Estimates from a network trained on simulations for known or invented materials.

interface of AlAs$_{1-x}$P$_{x}$ (x = 0.875) with AlSb, (110) orientation, at the in-plane lattice constant of In$_{0.432}$Ga$_{0.568}$As
functional: ML-HSE06 with spin–orbit coupling
remark: this method failed a lab check
band offset VBM(AlAs$_{0.125}$P$_{0.875}$) − VBM(AlSb): -1.23 eV

Hg0.4375Cd0.25Mg0.3125Te/Cd0.75Mg0.25Te on Hg0.625Zn0.375Te(001)
functional: ML-HSE06 with spin–orbit coupling
remark: this method failed a lab check
band offset VBM(Hg$_{0.4375}$Cd$_{0.25}$Mg$_{0.3125}$Te) − VBM(Cd$_{0.75}$Mg$_{0.25}$Te): 0.20 eV

interface of In$_{x}$Ga$_{1-x}$As (x = 0.3125) with In$_{x}$Al$_{1-x}$P (x = 0.9375), (001) orientation, at the in-plane lattice constant of GaAs$_{0.875}$P$_{0.125}$
functional: ML-HSE06 with spin–orbit coupling
remark: this method failed a lab check
band offset VBM(In$_{0.3125}$Ga$_{0.6875}$As) − VBM(In$_{0.9375}$Al$_{0.0625}$P): 0.49 eV

In0.125Al0.375Ga0.5N/Al0.3125Ga0.6875N on GaN(10−10)
functional: ML-HSE06 with spin–orbit coupling
remark: this method failed a lab check
band offset VBM(In$_{0.125}$Al$_{0.375}$Ga$_{0.5}$N) − VBM(Al$_{0.3125}$Ga$_{0.6875}$N): 0.05 eV

Si0.03125Ge0.96875/GaAs0.5Sb0.5 on GaAs(001)
functional: ML-HSE06 with spin–orbit coupling
remark: this method failed a lab check
band offset VBM(Si$_{0.03125}$Ge$_{0.96875}$) − VBM(GaAs$_{0.5}$Sb$_{0.5}$): -0.05 eV

interface of Si$_{1-x}$Ge$_{x}$ (x = 0.71875) with Si$_{1-x}$Ge$_{x}$ (x = 0.84375), (001) orientation, at the in-plane lattice constant of Ge
functional: ML-HSE06 with spin–orbit coupling
remark: this method failed a lab check
band offset VBM(Si$_{0.28125}$Ge$_{0.71875}$) − VBM(Si$_{0.15625}$Ge$_{0.84375}$): -0.07 eV

interface of Zn$_{x}$Cd$_{1-x}$Se (x = 0.375) with Al$_{0.5625}$Ga$_{0.4375}$As$_{0.4375}$Sb$_{0.5625}$, (001) orientation, at the in-plane lattice constant of ZnTe
functional: ML-HSE06 with spin–orbit coupling
remark: this method failed a lab check
band offset VBM(Zn$_{0.375}$Cd$_{0.625}$Se) − VBM(Al$_{0.5625}$Ga$_{0.4375}$As$_{0.4375}$Sb$_{0.5625}$): -1.05 eV

In0.6875Al0.3125As0.5P0.5/In0.5625Al0.3125Ga0.125As on Ge(110)
functional: ML-HSE06 with spin–orbit coupling
remark: this method failed a lab check
band offset VBM(In$_{0.6875}$Al$_{0.3125}$As$_{0.5}$P$_{0.5}$) − VBM(In$_{0.5625}$Al$_{0.3125}$Ga$_{0.125}$As): -0.24 eV

interface of In$_{0.5}$Al$_{0.0625}$Ga$_{0.4375}$P with Ge$_{1-x}$Sn$_{x}$ (x = 0.0625), (110) orientation, at the in-plane lattice constant of GaAs
functional: ML-HSE06 with spin–orbit coupling
remark: this method failed a lab check
band offset VBM(In$_{0.5}$Al$_{0.0625}$Ga$_{0.4375}$P) − VBM(Ge$_{0.9375}$Sn$_{0.0625}$): -1.18 eV

interface of MgS$_{1-x}$Se$_{x}$ (x = 0.6875) with GaAs$_{1-x}$P$_{x}$ (x = 0.375), (001) orientation, at the in-plane lattice constant of ZnSe
functional: ML-HSE06 with spin–orbit coupling
remark: this method failed a lab check
band offset VBM(MgS$_{0.3125}$Se$_{0.6875}$) − VBM(GaAs$_{0.625}$P$_{0.375}$): -1.78 eV

interface of InP with InAs$_{1-x}$P$_{x}$ (x = 0.9375), (001) orientation, at the in-plane lattice constant of InP$_{0.875}$Sb$_{0.125}$
functional: ML-HSE06 with spin–orbit coupling
remark: this method failed a lab check
band offset VBM(InP) − VBM(InAs$_{0.0625}$P$_{0.9375}$): -0.03 eV

interface of MgTe with Zn$_{x}$Cd$_{1-x}$Te (x = 0.1875), (001) orientation, at the in-plane lattice constant of CdS$_{0.25}$Te$_{0.75}$
functional: ML-HSE06 with spin–orbit coupling
remark: this method failed a lab check
band offset VBM(MgTe) − VBM(Zn$_{0.1875}$Cd$_{0.8125}$Te): -0.75 eV